Estimates, from a fitted model

# ML-estimated thermal conductivity [W/(cm K)]; ML-estimated Young modulus [GPa]; ML-estimated T_m [K]
CdGaSbTe | 0.0418 57 1000
AgPS2 | 0.0072 34.8 820
Ta2PdO6 | 0.070 212 2000
Nb3.7Ge0.3 (niobium germanide) (Pm-3n) | 0.115 160 2200
Sr0.95Ca0.05SiF6 (R-3m) | 0.0273 71 920
Cu2C (copper carbide) (Fm-3m) | 0.322 165 1300
MnZrSe3 (manganese zirconium selenide) | 0.0157 58 1500
BaAl2GeSe6 | 0.0069 48.2 1200
NaAgTe (sodium silver telluride) | 0.0061 33.2 1100
Ge0.72Ga0.28 | 0.180 96 570
InCl3 (indium chloride) | 0.0169 20.0 680
CaSi2N2S2 | 0.059 115 1600
BaSiS3 (P21/c) | 0.0108 39.2 1400
Sr3Tm4O9 (strontium thulium oxide) | 0.0218 161 2400
Li3InP2 (lithium indium phosphide) | 0.054 91 1300
SeBeO4 | 0.107 67 910
CoGa6 intermetallic | 0.241 111 660
YSbS | 0.144 100 1800
LiCaH3 (lithium calcium hydride) | 0.065 111 1000
HoI3H4O11 | 0.0093 46.3 680
Ba2TaP3 (barium tantalum phosphide) | 0.0154 61 1800
CoTe1.9Sn0.1 (Pnnm) | 0.073 104 1200
Zr0.78Ti0.22CoSb | 0.116 199 1900
TlIn5Se8 (thallium indium selenide) | 0.0064 38.0 1100
Li2YTmF8 (lithium yttrium thulium fluoride) | 0.0397 93 1100
Cd2Si | 0.074 83 850
CaTm2Ge3O10 | 0.0245 135 1700
AlTe (aluminum telluride) | 0.079 37.1 1200
Ru0.15Ir0.85O2 (ruthenium iridium oxide) (P43212) | 0.53 246 1700
Cu12Bi4S13 (copper bismuth sulfide) | 0.0054 38.3 970
CrOF | 0.083 181 1800
KBa2ZnBi7 intermetallic | 0.055 37.8 920